Machine-learning estimates, not calculations

ML-predicted HSE06 predicts that a nearest-neighbor pair of interstitial C and F at a C site in 4H-SiC has a binding energy (attraction positive) for F_C(+1) + C_i(0) → F_C–C_i(+1) of 4.32 eV.
estimated HSE06 gives a complex of the Cr_i defect and a vacancy left by a missing As atom at nearest-neighbour separation in zinc-blende AlAs in F-43m a binding energy with pair and constituents neutral of 2.07 eV.
ML-estimated HSE06 predicts that the C_O-Ge_Ti complex in anatase TiO2 in I41/amd has a fixed-charge binding energy (q = -2) of 0.39 eV.
estimated HSE06 predicts that As on O's site next to P on O's site in B1 MgO has a binding energy evaluated at mid-gap of 1.24 eV.